Estimated by a model fitted to DFT

Formula & Theory & Remark & Result \\
\hline
antifluorite K$_{2}$Te (110)/hexagonal Al$_{5}$C$_{3}$N (0001) interface & surrogate r2SCAN+rVV10 & - & work of interfacial separation 0.38 J/m2 \\
L12 ScRh$_{3}$ (100)/cubic LaMg$_{2}$ (100) interface & surrogate r2SCAN+rVV10 & - & work of interfacial separation 3.9 J/m2 \\
cubic NiMnSb (111)/tetragonal K$_{2}$PdCl$_{4}$ (201) interface & surrogate r2SCAN+rVV10 & this method failed a lab check: work of separation & work of interfacial separation 1.23 J/m2 \\
Pm-3n Nb3Pt(111) on P-3m1 SrMg2As2(0001) & surrogate r2SCAN+rVV10 & this method failed a lab check: work of separation & work of interfacial separation 2.53 J/m2 \\
Pm-3m ScPd3(110) on Pm-3m FeCo(110) & surrogate r2SCAN+rVV10 & - & work of interfacial separation 3.42 J/m2 \\
NiSi(011) on top of RbLaS₂(101̄1) & surrogate r2SCAN+rVV10 & this method failed a lab check: work of separation & work of interfacial separation 1.05 J/m2 \\
tetragonal TiAl$_{3}$ (112)/TiSi$_{2}$ (010) (Fddd) interface & surrogate r2SCAN+rVV10 & - & work of interfacial separation 2.84 J/m2 \\
Pm-3m TiIr3(111) on Pnma YCrO3(110) & surrogate r2SCAN+rVV10 & this method failed a lab check: work of separation & work of interfacial separation 2.27 J/m2 \\
orthorhombic PrScO$_{3}$ (100)/trigonal Rb$_{2}$PtC$_{2}$ (10-10) interface & surrogate r2SCAN+rVV10 & - & work of interfacial separation 0.32 J/m2 \\
tetragonal CrO$_{2}$ (101)/monoclinic TaAs$_{2}$ (20-1) interface & surrogate r2SCAN+rVV10 & - & work of interfacial separation 1.62 J/m2 \\
cubic K$_{2}$SnCl$_{6}$ (100)/orthorhombic LiC (011) interface & surrogate r2SCAN+rVV10 & - & work of interfacial separation 0.23 J/m2 \\
Ca(001) on O-ended PdCoO2(0001) (delafossite structure) & surrogate r2SCAN+rVV10 & this method has passed no lab check, and failed one on pairs that react & work of separation (WoS) 4.91 J/m2 \\
orthorhombic perovskite SrNbO$_{3}$ (010)/TiSi$_{2}$ (111) (Fddd) interface & surrogate r2SCAN+rVV10 & - & work of interfacial separation 1.55 J/m2 \\
tetragonal LuPO$_{4}$ (100)/B3 AlSb (110) interface & surrogate r2SCAN+rVV10 & - & work of interfacial separation 1 J/m2 \\
cubic Nb$_{3}$Ge (111)/cubic La (100) interface & surrogate r2SCAN+rVV10 & - & work of interfacial separation 2.77 J/m2 \\
hexagonal TaB$_{2}$ (10-11)/rhombohedral KErTe$_{2}$ (0001) interface & surrogate r2SCAN+rVV10 & this method failed a lab check: work of separation & work of interfacial separation 0.33 J/m2 \\